Estimated by a model fitted to DFT

C-type O3Sc2, Cu on the Sc site paired with Mg on the Sc site | ML-predicted HSE06 | E_bind ((Cu_Sc-Mg_Sc)′′ formed from Cu_Sc′ + Mg_Sc′, isolated defects minus complex): -0.04 eV
indium gallium zinc oxide (InGaZnO4) (P2/m, #10), Mn on the In site paired with Na on the Ga site, an ordered alloy | ML-predicted HSE06 | E_bind (neutral defects, isolated defects minus complex): 1.06 eV
diamond cubic Si, C interstitial defect paired with a Ni interstitial defect | ML-HSE06 | E_bind ((C_i-Ni_i)′ formed from C_i′ + Ni_i^×, isolated defects minus complex): 0.92 eV
zinc blende AsB, Te interstitial migration, 2+ charge state | estimated HSE06 | migration barrier: 2.15 eV
h-BN (P63/mmc), Sc on B's site next to Si on B's site | estimated HSE06 (remark: shallow levels aren't counted) | (+1/0) thermodynamic transition level above the valence band edge: 3.26 eV
α-OSn (P4/nmm, #129), Li on the Sn site paired with a Fe interstitial defect | ML-HSE06 | E_bind (n-type limit, EF = Ec, isolated defects minus complex): 1.04 eV
diamond (C), substitutional S atom paired with a Co interstitial defect | ML-HSE06 | E_bind ((S_C-Co_i)^× formed from S_C^× + Co_i^×, isolated defects minus complex): 2.08 eV
wurtzite AlN (P6_3mc, #186), Sn on the Al site paired with a Be interstitial defect | surrogate HSE06 | E_bind ((Sn_Al-Be_i)^• formed from Sn_Al^• + Be_i^×, isolated defects minus complex): 1.1 eV
β-Ga2O3, C on the Ga site paired with a C interstitial defect | surrogate HSE06 | E_bind (neutral defects, isolated defects minus complex): 2.58 eV
ordered Hf0.5Zr0.5O2 (Pc, #7), In on the Hf site paired with Ta on the Zr site, an ordered alloy | ML-estimated HSE06 (remark: shallow levels aren't counted) | (-1/-2) thermodynamic transition level above the valence band edge: 5.26 eV
rock salt MgO, F on the O site paired with the O vacancy | ML-HSE06 | E_bind ((F_O-V_O)^× formed from F_O^• + V_O^× + e⁻, isolated defects minus complex): 0.16 eV
diamond-cubic Ge (Fd-3m, #227), substitutional Sn atom paired with a substitutional Zn atom | ML-estimated HSE06 | E_bind ((Sn_Ge-Zn_Ge)′′ formed from Sn_Ge^× + Zn_Ge′′, isolated defects minus complex): -0.08 eV
alpha-GaN, As on the Ga site paired with In on the Ga site | estimated HSE06 | E_bind (neutral defects, isolated defects minus complex): 0.12 eV
copper oxide (Cu2O) (Pn-3m, #224), K on the Cu site paired with Nb on the Cu site | estimated HSE06 (remark: shallow levels aren't counted) | (+1/0) thermodynamic transition level above the valence band edge: 1.64 eV
wurtzite OZn, Co interstitial migration, 1+ charge state | ML-estimated HSE06 | migration barrier: 0.75 eV
rutile SnO2 (P42/mnm), Hf on Sn's site next to interstitial N | surrogate HSE06 (remark: shallow levels aren't counted) | (+3/+2) thermodynamic transition level above the valence band edge: 0.52 eV